Estimates for ideal, clean interfaces

formula	theory	remark	work of separation [J/m²]
Ni(111) [Fm3̄m] covered by TaP(103) [I4₁md]	ML-estimated r2SCAN+rVV10	-	3.59
InP(111)B [F4̄3m] covered by PtGe₂(110) [Pnnm]	ML-estimated r2SCAN+rVV10	this method failed a lab check: work of separation	1.38
YPd₃(100) [Pm3̄m] covered by PaIr₃(111) [Pm3̄m]	ML-estimated r2SCAN+rVV10	-	3.71
Rb₂PtC₂(101̄0) [P3̄m1] covered by LuRh₂(110) [Fd3̄m]	ML-estimated r2SCAN+rVV10	this method failed a lab check: work of separation	0.76
YSi(001) [Cmcm] covered by NiAl(110) [Pm3̄m]	ML-estimated r2SCAN+rVV10	-	2.21
NiBr₂(0001) [R3̄m] covered by AlN(0001)A [P6₃mc]	ML-estimated r2SCAN+rVV10	-	0.32
Ba₃As₂O₈(011̄5) [R3̄m] covered by TiAl(001) [P4/mmm]	ML-estimated r2SCAN+rVV10	this method failed a lab check: work of separation	2.36
SrZrO₃(110) [Pm3̄m] covered by SrS(100) [Fm3̄m]	ML-estimated r2SCAN+rVV10	-	0.69
Sr₄As₂O(001) [I4/mmm] covered by SrMoO₄(001) [I4₁/a]	ML-estimated r2SCAN+rVV10	-	0.58
AlF₃(011̄2) [R3̄c] covered by LaZn₅(112̄1) [P6/mmm]	ML-estimated r2SCAN+rVV10	this method failed a lab check: work of separation	0.77
YH₂(111) [Fm3̄m] covered by Nb₂C(100) [Pnma]	ML-estimated r2SCAN+rVV10	-	2.26
Pt(001) on YOF(0001) (rhombohedral oxyfluoride structure)	ML-estimated r2SCAN+rVV10	this method failed a lab check: a work of adhesion's change between two substrates	0.5
Na₂S(111) [Fm3̄m] covered by SnTe(111) [Fm3̄m]	ML-estimated r2SCAN+rVV10	-	0.42
Pr₂O₂Se(0001) [P3̄m1] covered by Zr₅Si₃(0001) [P6₃/mcm]	ML-estimated r2SCAN+rVV10	this method failed a lab check: work of separation	1.85
Ag₂ZnSnS₄(001) [I4̄2m] covered by As₂Te₃(001) [C2/m]	ML-estimated r2SCAN+rVV10	-	0.48
KBiS₂(101̄4) [R3̄m] covered by CdZnTe₂(100) [P4̄m2] [zincblende (110)]	ML-estimated r2SCAN+rVV10	-	0.44
AlAs(100) [F4̄3m] covered by LaZn₅(101̄0) [P6/mmm]	ML-estimated r2SCAN+rVV10	this method failed a lab check: work of separation	2.1
SrCaSi(001) [Pnma] covered by SiO₂(101) [P4₁2₁2]	ML-estimated r2SCAN+rVV10	-	3.01
MgCl₂(0001) [P3̄m1] covered by PdS(101) [P4₂/m]	ML-estimated r2SCAN+rVV10	-	0.2
Zr(0001) [P6₃/mmc] covered by Nb₃B₂(100) [P4/mbm]	ML-estimated r2SCAN+rVV10	-	4.1
Pd(110) [Fm3̄m] covered by MnPt(001) [P4/mmm]	ML-estimated r2SCAN+rVV10	-	4.34
Fd-3m Fe3O4(100) on Cmme Pb2OClF(111)	ML-estimated r2SCAN+rVV10	this method failed a lab check: work of separation	0.85
Mo₃Ga(110) [Pm3̄n] covered by MnSb(101̄0) [P6₃/mmc]	ML-estimated r2SCAN+rVV10	-	3.46
BeS(100) [F4̄3m] covered by LaPb₃(110) [Pm3̄m]	ML-estimated r2SCAN+rVV10	this method failed a lab check: work of separation	1.03
FeP₂(010) [Pnnm] covered by LaAlO₃(101̄4) [R3̄c]	ML-estimated r2SCAN+rVV10	-	1.12
HoTl(110) [Pm3̄m] covered by Lu(101̄0) [P6₃/mmc]	ML-estimated r2SCAN+rVV10	-	2.34
Fm-3m Co(110) on P4/mmm MnIr(112)	ML-estimated r2SCAN+rVV10	-	4.4
P63/mmc Ta3AlC2(0001) on P4/mmm FePt(001)	ML-estimated r2SCAN+rVV10	-	5.99
RuB₂(110) [Pmmn] covered by MoGe₂(001) [Pnma]	ML-estimated r2SCAN+rVV10	-	3.24
CuPd(110) on Si-terminated Mo₅Si₃(110) (W5Si3 structure)	ML-estimated r2SCAN+rVV10	this method has passed no lab check, and failed one on pairs that react	3.58
Na(110) on Li2O(110) (antifluorite structure)	ML-estimated r2SCAN+rVV10	this method failed a lab check: a work of adhesion's change between two substrates	0.4
Ca₄Sb₂O(001) [I4/mmm] covered by HfSi(001) [Pnma]	ML-estimated r2SCAN+rVV10	this method failed a lab check: work of separation	0.99